Predictions of a model fitted to DFT for materials that may not exist (not calculations).

Formula & Theory & Remark & per-atom formation energy [eV atom⁻¹] \\
\hline
amorphous aluminum titanium germanium oxide (Al0.58Ti0.3Ge0.12O1.71) & ML-DFT-r2SCAN & a learned potential made the glass & -2.96 \\
amorphous silicon magnesium oxide (Si0.67Mg0.33O1.67) & ML-DFT-r2SCAN & a learned potential made the glass & -2.91 \\
amorphous aluminum tantalum silicon oxide (Al0.63Ta0.28Si0.09O1.825) & ML-DFT-r2SCAN & a learned potential made the glass & -3.04 \\
amorphous Se-Si-Ga-S-Ge (18 at.% Si, 18 at.% Ga, 18 at.% S and 14 at.% Ge, balance Se) & ML-r²SCAN+D3 & a learned potential made the glass & -0.33 \\
amorphous S-As-Ge-Se (32 at.% As, 22 at.% Ge and 6 at.% Se, balance S) & ML-r²SCAN+D3 & a learned potential made the glass & -0.11 \\
amorphous silicon magnesium aluminum oxide (Si0.71Mg0.21Al0.08O1.75) & ML-DFT-r2SCAN & a learned potential made the glass & -2.93 \\
amorphous silicon yttrium scandium oxide (Si0.54Y0.43Sc0.03O1.77) & ML-DFT-r2SCAN & a learned potential made the glass & -3.33 \\
amorphous Te-As-Si (15 at.% As and 11 at.% Si, balance Te) & ML-r²SCAN+D3 & a learned potential made the glass & 0.09 \\
amorphous Te-S-Se-Si (27 at.% S, 20 at.% Se and 14 at.% Si, balance Te) & ML-r²SCAN+D3 & a learned potential made the glass & -0.16 \\
amorphous Te-Si-Sb (17 at.% Si and 14 at.% Sb, balance Te) & ML-r²SCAN+D3 & a learned potential made the glass & 0.03 \\
amorphous S-Ge-Te-Si-Sb (27 at.% Ge, 23 at.% Te, 11 at.% Si and 6 at.% Sb, balance S) & ML-r²SCAN+D3 & a learned potential made the glass & -0.20 \\
amorphous silicon titanium yttrium oxide (Si0.69Ti0.23Y0.08O1.96) & ML-DFT-r2SCAN & a learned potential made the glass & -3.02 \\
amorphous lanthanum silicon yttrium oxide (La0.53Si0.24Y0.23O1.62) & ML-DFT-r2SCAN & a learned potential made the glass & -3.47 \\
amorphous Se-Te-As-Ge (21 at.% Te, 12 at.% As and 11 at.% Ge, balance Se) & ML-r²SCAN+D3 & a learned potential made the glass & -0.03 \\
amorphous Se-As-S (27 at.% As and 16 at.% S, balance Se) & ML-r²SCAN+D3 & a learned potential made the glass & 0.02 \\
amorphous SiMgTiON (21.2 at.% Si, 16.6 at.% Mg, 3.7 at.% Ti, 42.7 at.% O and 15.8 at.% N) & ML-DFT-r2SCAN & a learned potential made the glass & -2.41 \\